# Neural-network predictions for possibly hypothetical materials (not calculations)

## non-crystalline SiO$_{2}$-BaO-Al$_{2}$O$_{3}$ (46.4 mol% BaO and 3.1 mol% Al$_{2}$O$_{3}$, balance SiO$_{2}$)
ML-r²SCAN with HSE06's shift results
remark: a learned potential made the glass; this method failed a lab check
predicted E$_{Tauc}$: 5.87 eV

## non-crystalline In$_{2}$O$_{3}$-ZnO-WO$_{3}$ (23.6 mol% ZnO and 18.9 mol% WO$_{3}$, balance In$_{2}$O$_{3}$)
ML-r²SCAN with HSE06's shift results
remark: a learned potential made the glass; this method failed a lab check
predicted E$_{Tauc}$: 2.81 eV

## non-crystalline As$_{58}$Ge$_{31}$Te$_{11}$
ML-r²SCAN with HSE06's shift results
remark: a learned potential made the glass; this method failed a lab check
predicted E$_{Tauc}$: 0.52 eV

## non-crystalline Sb$_{52}$Se$_{30}$Ta$_{18}$
ML-r²SCAN with HSE06's shift results
remark: a learned potential made the glass; this method failed a lab check
predicted E$_{Tauc}$: 0.85 eV

## non-crystalline SiO$_{2}$-CaO-MgO (39 mol% CaO and 6 mol% MgO, balance SiO$_{2}$)
ML-r²SCAN with HSE06's shift results
remark: a learned potential made the glass; this method failed a lab check
predicted E$_{Tauc}$: 6.37 eV

## amorphous Mg18Sb8Te45S29
ML-r²SCAN with HSE06's shift results
remark: a learned potential made the glass; this method failed a lab check
predicted E$_{Tauc}$: 0.95 eV

## amorphous Si84Al16 oxynitride with 44% N
ML-r²SCAN with HSE06's shift results
remark: a learned potential made the glass; this method failed a lab check
predicted E$_{Tauc}$: 5.32 eV

## amorphous Si84Sr11Al5 oxide
ML-r²SCAN with HSE06's shift results
remark: a learned potential made the glass; this method failed a lab check
predicted E$_{Tauc}$: 6.94 eV